Predictions of a model fitted to DFT for real and hypothetical materials (not calculations).

Calculations on the (012) facet of TlBi2Cl7 (P-1, triclinic) with ML-r2SCAN yield an ionization potential of 7.59 eV.

Calculations on amorphous gallium-germanium-tellurium-sulfur (8 at.% Ga, 11 at.% Ge, 32 at.% Te and 49 at.% S) with an ML model of a learned potential yield a density of 3.93 g/cm³.

With ML-r²SCAN+rVV10, we obtain for a neutral Sn vacancy in Cu2BeSnS4 (I-42m) (Sn-rich) a ΔEf of 3.28 eV.

With ML-r2SCAN, we obtain for a dilute Ag impurity in La (Im-3m, cubic) a solution enthalpy referenced to the pure solute element of -0.06 eV.

Calculations on Ni4Sb3Te2 (R-3m) with ML-r2SCAN yield an estimated band gap of 0.00 eV.

With ML-r2SCAN, we obtain for Pt in Al at 550 K an intergranular segregation free energy of -0.57 eV.

With ML-r2SCAN, we obtain for the neutral S vacancy in Cs4SnS4 (Pa-3, cubic) (in the sulfur-rich limit) a ΔEf of 2.19 eV.

With ML-r2SCAN, we obtain for the (0001) facet of ZnInTe (P-3m1, trigonal) an E_vac − EF of 4.85 eV.

Calculations on amorphous Al37Ni37W26 oxynitride with 44% N with ML-r²SCAN+rVV10 (remark: a learned potential made the glass) yield a density of 5.74 g/cm³.

Calculations on the (210) facet of TiGe23N32 (P-43m, cubic) with ML-r2SCAN yield an ionization potential of 5.47 eV.

Calculations on the neutral O vacancy in NiMo2O7 (F-43m, cubic) (in the oxygen-rich limit) with ML-r²SCAN+U yield a ΔEf of 3.74 eV.

Calculations on amorphous germanium-arsenic-tellurium-sulfur (7 at.% Ge, 15 at.% As, 23 at.% Te and 55 at.% S) with ML-r²SCAN+D3 (remark: a learned potential made the glass) yield an estimated bandgap without tail states of 1.55 eV.